Estimated by a model fitted to DFT

Crystal	Method	Remark	Result
YPt3(110) on a thorium tetrachloride (101) substrate	ML-estimated r2SCAN+rVV10	this method failed a lab check: work of separation	interface separation energy 1.1 J/m²
TiRe(100) on a holmium nitride (100) substrate	ML-estimated r2SCAN+rVV10	this method failed a lab check: work of separation	interface separation energy 3.12 J/m²
Al3Sc(111) on top of Re-terminated rhenium diboride (0001) (rhenium diboride type)	ML-estimated r2SCAN+rVV10	this method has passed no lab check, and failed one on pairs that react	work of interfacial separation per unit area 4.24 J/m²
aluminum arsenide (110) on a cesium chloride (100) substrate	ML-estimated r2SCAN+rVV10	-	interface separation energy 0.72 J/m²